{"compound": "MgLaNS", "space_group": "R3m", "method": "ML-HSE06", "predicted electronic band gap Eg with SOC included [eV]": 2.84}
{"compound": "FeYbO3", "space_group": "R3c, No. 161", "system": "temp. 300 K", "method": "ML-r²SCAN", "lattice thermal conductivity at a crystallite size of 100 nm [W m-1 K-1]": 4.6}
{"compound": "CdTe(110)–NbAu2 interface", "method": "ML-r2SCAN with HSE06 band edges", "remark": "this method failed a lab check", "p-type Schottky barrier height [eV]": 1.03}
{"compound": "ScPtTe4", "space_group": "P2/m, No. 10", "method": "ML-r2SCAN+rVV10", "interband ε2 at 0.5 eV": 16.5}
{"compound": "ZnTaZr6", "space_group": "R-3, No. 148", "method": "ML-r²SCAN", "interband ε2 at 1.5 eV": 31.8}
{"compound": "MgSnIr", "space_group": "C2/m", "method": "ML-r2SCAN+rVV10", "spectral position of the reflectivity minimum [nm]": 460}
{"compound": "Ir2CaB2", "space_group": "I4/mmm, No. 139", "method": "ML-r²SCAN", "free-carrier plasma energy without interband screening [eV]": 2.44}
{"compound": "SnTiIrRh", "space_group": "F-43m, No. 216", "method": "ML-r²SCAN", "imaginary permittivity ε″ at 633 nm": 16.2}
{"compound": "TaLiN2", "space_group": "R-3m, No. 166", "method": "ML-r2SCAN+rVV10", "mdh* [m0]": 1.68}
{"compound": "RhNiRa3O6", "space_group": "R-3c, No. 167", "method": "ML-r2SCAN+U", "d ln μ/d ln V of the magnetic moment μ": 0.26}
{"compound": "HfLaCaB3N6", "space_group": "P-1, No. 2", "method": "ML-r2SCAN+rVV10 shifted to the HSE06 gap", "optical absorption coefficient for vertical transitions at a wavelength of 589 nm [per μm]": 0.0}
{"compound": "ordered Ba0.5Sr0.375Ca0.125", "space_group": "C2/m, No. 12", "method": "ML-r²SCAN", "550 nm reflectance [%]": 60.4}